compound & theory & remark & electron barrier [eV] \\
\hline
ZrB12/InAs (001) Schottky junction & ML-r²SCAN with HSE06 band edges & this method failed a lab check & -0.49 \\
ScIr/ZnO (10-10) Schottky junction & ML-r²SCAN with HSE06 band edges & this method failed a lab check & -0.25 \\
ErGa3/Ge (111) Schottky junction & ML-r²SCAN with HSE06 band edges & this method failed a lab check; 4f levels left out & 0.42 \\
NbH2/InAlAs2 (001) Schottky junction & ML-r²SCAN with HSE06 band edges & this method failed a lab check & 0.47 \\
NbPd3/4H-SiC (0001) Schottky junction & ML-r²SCAN with HSE06 band edges & this method failed a lab check & 1.64 \\
LaGa2/CdS (10-10) Schottky junction & ML-r²SCAN with HSE06 band edges & this method failed a lab check & -0.18 \\
SnP3/c-BN (001) Schottky junction & ML-r²SCAN with HSE06 band edges & this method failed a lab check & 3.00 \\
BeCu/4H-SiC (0001) Schottky junction & ML-r²SCAN with HSE06 band edges & this method failed a lab check & 1.38 \\